According to ML-r2SCAN, LaNi$_{4}$Hf$_{8}$ (I4/mmm) has a Debye temperature of 235 K.
At the ML-r²SCAN+rVV10 level, C$_{22}$H$_{22}$CoB$_{8}$O$_{6}$S$_{2}$ (P$\bar{1}$) shows a net magnetic moment of 0.025 μB/atom.
According to ML-r²SCAN+U, Ca$_{2}$Pr$_{3}$Fe$_{7}$B$_{4}$O$_{23}$ (Pnma) (remark: 4f moments left out) has a lead of parallel spins over the best other order of -148 meV per magnetic atom.
At the ML-r²SCAN with HSE06 band edges level, a $\mathrm{Zn_{Cu}}$ center in cuprite (Cu$_{2}$O) (optimal growth conditions for forming the defect) (remark: further charges may be stable) shows a formation energy with Fermi level at valence band top (charge 0) of 1.99 eV.
At the ML-r²SCAN+rVV10 level, Nb$_{3}$In$_{5}$SnTe$_{8}$ (C2/m) shows an elastic constant (C11) of 69 GPa.
According to ML-r2SCAN, Zr$_{2}$Ge$_{2}$As (Amm2) has an elastic constant (C33) of 204 GPa.
According to ML-r²SCAN+rVV10, LaCrSb$_{3}$ (Pbcm) has a mean sound speed of 2.46 km/s.
According to ML-r2SCAN, NiMg3 (Pnma) has a widest phonon gap of 6 cm-1.
At the ML-r²SCAN+U+rVV10 level, Rb$_{2}$Tl$_{2}$NiHg$_{2}$Bi$_{2}$Cl$_{17}$ (Cmm2) shows a net magnetic moment of 0.033 μB/atom.
At the ML-r2SCAN level, Y$_{2}$HfPt$_{9}$ (R$\bar{3}$m) shows a cohesive energy with spin-orbit coupling of 5.99 eV/atom.
At the ML-r²SCAN+SOC level, Ba2ZnSbP (Cmc21) shows a conduction spin splitting of 2.7 meV.
According to ML-r²SCAN+U, Y$_{2}$CrVO$_{6}$ (R3) has a net magnetic moment of 0.112 μB/atom.
According to ML-r²SCAN+U, CaCdCu$_{2}$O$_{4}$ (P4/mmm) has a volume of 11.6 Å³/atom.
According to ML-r²SCAN+rVV10, K4CaCr3Cl12 (Im-3) has a density of 2.49 g/cm³.
According to ML-r2SCAN, RhPd$_{4}$S$_{8}$ (P6$_{3}$/mmc) has an interband ε2 (0.75 eV) of 24.1.
According to ML-r2SCAN, Ga3Y5O12 (P1) has a largest shear d of 2.39 pC/N.
According to ML-r2SCAN, ScPd4Al8 (I4/mmm) has a lowest plasmon of 17.0 eV.
At the ML-r²SCAN+rVV10 level, Y2ZrS5 (Cmcm) (at 300 K) shows a frequency below which heat is carried (90%) of 141 cm-1.
According to ML-r2SCAN, Co6Nb4O19 (P-31m) has a Young's modulus of 258 GPa.
At the ML-r2SCAN level, ordered Mg$_{2}$Sn$_{0.5}$Si$_{0.5}$ (P4/mmm) (T = 300 K) shows a lattice thermal conductivity of 6.0 W/(m K).
According to ML-r2SCAN, SrHf$_{7}$Sb$_{8}$ (Fm$\bar{3}$m) has a cohesive energy of 4.78 eV/atom.
At the ML-r²SCAN+rVV10 level, SrAgSBr (C2/c) shows a hole mass (along c) of 1.38 m_e.
At the ML-r²SCAN with HSE06 band edges level, Ti3AlC2 on diamond(110) (remark: this method failed a lab check) shows a hole barrier of 0.86 eV.
At the ML-r²SCAN+rVV10 level, Al$_{2}$Zn$_{2}$In$_{5}$Ga$_{2}$ (R$\bar{3}$m) shows an interband ε2 (2 eV) of 19.9.